# ML estimates (not simulated directly)

With ML-r²SCAN, we obtain for a (112)-oriented surface of La3Pt2Si2P3 [I4/mmm] a mean tensile surface stress (τ11 + τ22)/2 of 0.93 N/m.

With ML-r²SCAN+rVV10, we obtain for a (100)-oriented surface of yttrium monoarsenide (YAs) [Fm-3m] a mean tensile surface stress (τ11 + τ22)/2 of 1.37 N/m.

With ML-r²SCAN+rVV10, we obtain for the (331) surface of Rb2SBr6 [Fm-3m] a mean tensile surface stress (τ11 + τ22)/2 of 0.04 N/m.

With ML-r²SCAN, we obtain for a (101)-oriented surface of Ti7C2N3 [Imma] a mean tensile surface stress (τ11 + τ22)/2 of 0.54 N/m.

With ML-r²SCAN, we obtain for a (100)-oriented surface of SmPdGe (samarium palladium germanide) [Pnma] a mean tensile surface stress (τ11 + τ22)/2 of 1.02 N/m.

With ML-r²SCAN+rVV10, we obtain for a (100)-oriented surface of C7H9Br4Hg2NO [P-1] a mean tensile surface stress (τ11 + τ22)/2 of 0.05 N/m.

With ML-r²SCAN+rVV10, we obtain for a (10-1)-oriented surface of lanthanum diselenide (LaSe2) [P2_1/c] a mean tensile surface stress (τ11 + τ22)/2 of 0.86 N/m.

With ML-r²SCAN+rVV10, we obtain for the (105) surface of Sr5Se4S [Immm] a mean tensile surface stress (τ11 + τ22)/2 of 0.76 N/m.